Surrogate-model predictions

Q: What does surrogate r2SCAN+rVV10 give for Fm3̄m yttrium monoselenide (100) covered by Im3̄m lithium(111)?
A: The work of separation W_sep is 0.71 J/m^2.

Task: estimate the surrogate r2SCAN+rVV10 result for Cmcm vanadium monoboride (010) covered by P4/mmm SrNb₄O₆(001).
Answer: work of separation W_sep 4.3 J/m^2

Task: estimate the surrogate r2SCAN+rVV10 result for Fm3̄m potassium fluoride (100) covered by Cmce Ta₃I₇(001).
Answer: work of separation W_sep 0.14 J/m^2

Task: estimate the surrogate r2SCAN+rVV10 result for a cadmium(0001)/barium sulfate (100) stack (remark: this method failed a lab check: a work of adhesion's change between two substrates).
Answer: work of separation W_sep 0.36 J/m^2

Q: What does surrogate r2SCAN+rVV10 give for Pbca zinc monoantimonide (100) covered by P6₃/mmc cobalt(101̄0) (remark: this method failed a lab check: work of separation)?
A: The work of separation W_sep is 2.18 J/m^2.

Task: estimate the surrogate r2SCAN+rVV10 result for I4/m Ti4O5(101) on Im-3m W(110).
Answer: work of separation W_sep 4.14 J/m^2

Q: What does surrogate r2SCAN+rVV10 give for Pnma strontium metatantalate (100) covered by Fm3̄m tantalum nitride (100) (remark: this method failed a lab check: work of separation)?
A: The work of separation W_sep is 1.43 J/m^2.

Task: estimate the surrogate r2SCAN+rVV10 result for Pm-3m CoGa(110) on F-43m SiGe(110) (remark: this method failed a lab check: work of separation).
Answer: work of separation W_sep 2.48 J/m^2

Q: What does surrogate r2SCAN+rVV10 give for a palladium(111)/magnesium fluoride (110) stack (remark: this method failed a lab check: a work of adhesion's change between two substrates)?
A: The work of separation W_sep is 0.64 J/m^2.

Task: estimate the surrogate r2SCAN+rVV10 result for Pa3̄ zinc diselenide (110) covered by R3̄m RbDyO₂(0001).
Answer: work of separation W_sep 0.44 J/m^2

Task: estimate the surrogate r2SCAN+rVV10 result for Pbcn FeAl₃Si₂(110) covered by I4/mmm indium(101).
Answer: work of separation W_sep 1.47 J/m^2

Q: What does surrogate r2SCAN+rVV10 give for I4₁md tantalum phosphide (001) covered by Fm3̄m diiridium phosphide (111)?
A: The work of separation W_sep is 5.06 J/m^2.

Q: What does surrogate r2SCAN+rVV10 give for P6₃/mmc tungsten disulfide (0001) covered by Fm3̄m scandium arsenide (100) (remark: this method failed a lab check: work of separation)?
A: The work of separation W_sep is 0.3 J/m^2.

Q: What does surrogate r2SCAN+rVV10 give for P6̄2m calcium monophosphide (101̄0) covered by Fm3̄m hafnium carbide (100) (remark: this method failed a lab check: work of separation)?
A: The work of separation W_sep is 1.2 J/m^2.

Q: What does surrogate r2SCAN+rVV10 give for I4̄2d silver gallium sulfide (101) covered by P6₃mc gallium nitride (101̄0)?
A: The work of separation W_sep is 1.26 J/m^2.

Task: estimate the surrogate r2SCAN+rVV10 result for F4̄3m cadmium telluride (110) covered by Fm3̄m sodium oxide (110).
Answer: work of separation W_sep 0.47 J/m^2

Q: What does surrogate r2SCAN+rVV10 give for C2/m NbAs2(20-1) on I4/mmm VNi3(001)?
A: The work of separation W_sep is 3.72 J/m^2.

Q: What does surrogate r2SCAN+rVV10 give for I41md NbAs(001) on Fm-3m LuN(100) (remark: this method failed a lab check: work of separation)?
A: The work of separation W_sep is 4.22 J/m^2.

Q: What does surrogate r2SCAN+rVV10 give for P-421m BaS3(100) on P3121 Se(10-10)?
A: The work of separation W_sep is 0.32 J/m^2.

Q: What does surrogate r2SCAN+rVV10 give for Fd3̄m MgRh₂O₄(110) covered by Fd3̄m LiGa(110) (remark: this method failed a lab check: work of separation)?
A: The work of separation W_sep is 3.4 J/m^2.

Task: estimate the surrogate r2SCAN+rVV10 result for an osmium(0001)/vanadium disilicide (0001) stack (remark: this method has passed no lab check, and failed one on pairs that react).
Answer: work of separation W_sep 5.04 J/m^2

Task: estimate the surrogate r2SCAN+rVV10 result for Fd3̄m LaRh₂(111) covered by P2₁/m Pt₆Si₅(001).
Answer: work of separation W_sep 3.23 J/m^2

Q: What does surrogate r2SCAN+rVV10 give for I4/mmm bismuth oxytelluride (112) covered by Fm3̄m platinum(111) (remark: this method failed a lab check: work of separation)?
A: The work of separation W_sep is 1.74 J/m^2.

Task: estimate the surrogate r2SCAN+rVV10 result for F4̄3m boron nitride (110) covered by Cmmm cadmium uranate (010).
Answer: work of separation W_sep 1.36 J/m^2